Surrogate-model predictions

Task: estimate the ML-r2SCAN+rVV10 result for Pmmn ruthenium diboride (001) on P21/m molybdenum ditelluride (001).
Answer: work of separation 1.6 J/m²

Task: estimate the ML-r2SCAN+rVV10 result for Im-3m tungsten(111) on Pm-3m LaCd(100).
Answer: work of separation 3.4 J/m²

Q: What does ML-r2SCAN+rVV10 give for Pm-3m LuPd(100) on Pm-3m SmRh(111)?
A: The work of separation is 3.4 J/m².

Task: estimate the ML-r2SCAN+rVV10 result for P42/mnm molybdenum dioxide (101) on Pm-3m VTc(111).
Answer: work of separation 3.8 J/m²